Surrogate-model predictions

{"formula": "cubic VIr₃(110)/cubic TiC(100) stack", "xc": "ML-predicted r2SCAN+rVV10", "W_sep [J m⁻²]": 3.6}
{"formula": "Fd-3m Ge(110) on Pnma Sr3SiO(100)", "xc": "ML-predicted r2SCAN+rVV10", "W_sep [J m⁻²]": 1.8}
{"formula": "tetragonal HfSiS(001)/tetragonal Ta₂B(001) stack", "xc": "ML-predicted r2SCAN+rVV10", "W_sep [J m⁻²]": 3}
{"formula": "orthorhombic CaAg(001)/tetragonal Mo₂N(001) stack", "xc": "ML-predicted r2SCAN+rVV10", "W_sep [J m⁻²]": 2}